Estimated by a model fitted to DFT

4H-SiC, interstitial O atom neighboring a Sn atom occupying a C lattice site (O_i–Sn_C)
functional: ML-HSE06 hybrid DFT
pair binding energy (energy cost of separating the pair) for Sn_C^• + O_i^• ⇌ (Sn_C–O_i)^••: 1.15 eV

wurtzite GaN [P63mc], In on Ga's site next to Mo on Ga's site
functional: ML-predicted HSE06 hybrid DFT
pair binding energy (energy cost of separating the pair) for In_Ga^× + Mo_Ga^••• ⇌ (In_Ga–Mo_Ga)^•••: -0.04 eV

monoclinic HfO2, interstitial Cr atom neighboring a S atom occupying an O lattice site (Cr_i–S_O)
functional: ML-estimated HSE06 hybrid DFT
remark: shallow levels aren't counted
(0/-) level's depth below the conduction band minimum: 0.82 eV

cubic In2O3, Lu atom occupying an In lattice site neighboring a Ca atom occupying an In lattice site (Lu_In–Ca_In)
functional: ML-HSE06 hybrid DFT
pair binding energy (energy cost of separating the pair) for Ca_In^• + Lu_In^× ⇌ (Ca_In–Lu_In)^•: 0.17 eV